crystal	symmetry	method	remark	result
a-SiO2 with a CoV metal gate	-	ML-r²SCAN	a learned potential made the glass	rigid work of separation 1.54 J/m²
B1 Cu1 O5 Tb1 Zn1	P-62c	ML-r2SCAN+U	-	bulk modulus 155 GPa
YNb2Ga	Imma	ML-r2SCAN, quasi-harmonic to first order	-	r2SCAN-calculated average linear thermal expansivity at T = 300 K 8.6 ppm/°C
Ce3Mn3Sn10Se8S8	P-1	ML-r2SCAN+rVV10	-	estimated band gap 0.51 eV